Predictions of a model fitted to DFT for possibly hypothetical materials (not simulated directly):

Calculations on 1L BiOBr in contact with Bi(01-12) with ML-r2SCAN+rVV10 yield a unrelaxed work of separation of 0.25 J/m².